Al4In6Te10S5 (R-3)
functional: ML-r2SCAN+rVV10 and r2SCAN
highest polar longitudinal frequency: 471 cm-1

potassium lithium plutonium oxide (K4LiPu3O12) (P1)
functional: ML-r2SCAN+U
magnetisation: 0.144 T

C10H16P4O5 (C2/c)
functional: ML-r2SCAN+rVV10 shifted to the HSE06 gap
onset of direct absorption at 10 per μm: 6.58 eV

Sr(OH)Cl (C2/m)
functional: ML-DFT (r2SCAN)
distance to the next valence band: 0.007 eV

ZrCoFe2 (Cmcm)
functional: ML-DFT (r2SCAN)
width of hyperbolic range: 0.000 eV

Nb3Ag10B2Ir40 (C2/m)
functional: ML-DFT (r2SCAN)
reflectance (650 nm): 69.9 %

strontium magnesium molybdenum oxide (SrMgMo4O14) (P-1)
functional: ML-DFT (r2SCAN)
refractive index: 1.84

Na2Ca2Y2PbF14 (Cc)
functional: ML-r2SCAN shifted to the HSE06 gap
refractive index at long wavelengths: 1.542